rhombohedral Na₃Y₃NpS₈ [R-3m, No. 166] by ML-r2SCAN+rVV10 => hole effective mass 8.4 m0
NbO(HPO4)·2H2O [P21/c] by ML-r2SCAN+U+rVV10 => hole effective mass 12.4 m0
monoclinic Fe₄AsP₃O₁₆ [C2, No. 5] by ML-r2SCAN+U+rVV10 => hole effective mass 13.1 m0
rhombohedral SrMgTe₂ [R-3m, No. 166] by ML-r2SCAN+rVV10 => hole effective mass 0.63 m0
V3Fe12CoO32 [Pbam] by ML-r2SCAN+U+rVV10 => hole effective mass 5.4 m0
monoclinic Sn₂TeI₂ [P2₁/m, No. 11] by ML-r2SCAN+rVV10 => hole effective mass 0.47 m0
monoclinic NaBi(PO₄)F [C2/m, No. 12] by ML-DFT-r2SCAN => hole effective mass 1.81 m0
orthorhombic LiAc₄NiO₈ [Cmmm, No. 65] by ML-r2SCAN+U => hole effective mass 3.16 m0
orthorhombic Y₃PS₆ [Cmc2₁, No. 36] by ML-DFT-r2SCAN => hole effective mass 1.34 m0
triclinic K₆Sc₃Cr₂B₉F₄₆ [P-1, No. 2] by ML-r2SCAN+U => hole effective mass 48 m0
SrBe3Si3O10 [P-3m1] by ML-DFT-r2SCAN => hole effective mass 2.90 m0
Sr6As2NI3 [C2/m] by ML-r2SCAN+rVV10 => hole effective mass 6.3 m0
monoclinic CuScF₄ [P2₁/c, No. 14] by ML-DFT-r2SCAN => hole effective mass 11.8 m0
Li3Ca2Al4Ga3O14 [Pna21] by ML-DFT-r2SCAN => hole effective mass 13.4 m0
monoclinic FeGe(PO₄)₂ [P2₁/m, No. 11] by ML-r2SCAN+U => hole effective mass 30.1 m0
monoclinic NdGaTe₂ [P2₁/m, No. 11] by ML-r2SCAN+rVV10 => hole effective mass 0.35 m0